| crystal | space group | method | remark | result |
|---|---|---|---|---|
| CuPd(110)/ScPO4(100) | - | ML-r²SCAN+rVV10 with HSE06 band edges | - | electron barrier 2.39 eV |
| CuMg2InSe4 | I-42m | ML-DFT-r2SCAN | - | hole mass 1.67 m_e |
| La2Sc3Mn2Ge | P-62m | ML-DFT-r2SCAN | - | plasma frequency 1.85 eV |
| interface between crystalline HfNbN2 and a-ZrO2 | - | ML-DFT-r2SCAN | a learned potential made the glass | unrelaxed work of separation 1.81 J/m² |
| PtAgV2 | P4/mmm | ML-DFT-r2SCAN | - | shear modulus 70 GPa |
| V2Te3 | C2/m | ML-DFT-r2SCAN | - | formation energy -0.51 eV per atom |
| Fe59Co32B9 metallic glass | - | ML-DFT-r2SCAN | a learned potential made the glass; the modulus is about 15% above a fully relaxed glass's | Young's modulus 159 GPa |
| YSbO4 | P2/c | ML-DFT-r2SCAN | without LO-TO splitting | highest zone-center phonon 752 cm⁻¹ |
| HfPdSn(100)/Pt(100) | - | ML-r²SCAN+rVV10 | this method failed a lab check | work of separation 4.30 J/m² |
| (001) Y12Zr10P3Se6N11 surface | P2/m | ML-DFT-r2SCAN | - | work function 3.93 eV |
| SiO2/HfO2 (amorphous, oxide dipole layer with La/Hg = 75/25) | - | ML-DFT-r2SCAN | a learned potential made the glass; this method failed a lab check; the HfO2 is largely crystalline | threshold shift -0.783 V |
| bilayer FeAl2S4 | - | ML-r²SCAN+rVV10 | this method failed a lab check | work of separation 0.265 J/m² |